# Properties predicted by machine learning for real and hypothetical materials

Task: estimate the ML-DFT-r2SCAN result for Ca2Pt4Ga3Sn in P-4m2.
Answer: imaginary dielectric function ε_2 (interband only) at 5 eV 6.26

Q: What does ML-DFT-r2SCAN give for Zn₁₅Mg₄₀La₆Ca₉ in P422, No. 89?
A: The imaginary dielectric function ε_2 (interband only) at 5 eV is 2.97.

Q: What does ML-DFT-r2SCAN give for Tm2Mn3Si5 in P4/mnc?
A: The imaginary dielectric function ε_2 (interband only) at 5 eV is 11.7.

Q: What does ML-DFT-r2SCAN give for Rh₆Nb₂C in Cmme, No. 67?
A: The imaginary dielectric function ε_2 (interband only) at 5 eV is 10.3.

Q: What does ML-DFT-r2SCAN give for Cr₃CN₂ in P6̄m2, No. 187?
A: The imaginary dielectric function ε_2 (interband only) at 5 eV is 11.4.

Q: What does ML-DFT-r2SCAN give for Pd₆Mg₅Si in Immm, No. 71?
A: The imaginary dielectric function ε_2 (interband only) at 5 eV is 4.89.

Task: estimate the ML-DFT-r2SCAN result for CoCaLa₂Sr in P4/mmm, No. 123.
Answer: imaginary dielectric function ε_2 (interband only) at 5 eV 2.97

Task: estimate the ML-DFT-r2SCAN result for MnTi₄Zr in C2/m, No. 12.
Answer: imaginary dielectric function ε_2 (interband only) at 5 eV 8.6

Task: estimate the ML-DFT-r2SCAN result for Fe₉Sc₂Th in R3̄m, No. 166.
Answer: imaginary dielectric function ε_2 (interband only) at 5 eV 7.80

Q: What does ML-DFT-r2SCAN give for Ca2Dy2Ni2Sn6Ge4Ir3 in I-4m2?
A: The imaginary dielectric function ε_2 (interband only) at 5 eV is 9.3.

Q: What does ML-DFT-r2SCAN give for Zr5MgAu6 in Immm?
A: The imaginary dielectric function ε_2 (interband only) at 5 eV is 8.7.

Q: What does ML-DFT-r2SCAN give for InNi₆La₁₂ in Im3̄, No. 204?
A: The imaginary dielectric function ε_2 (interband only) at 5 eV is 5.45.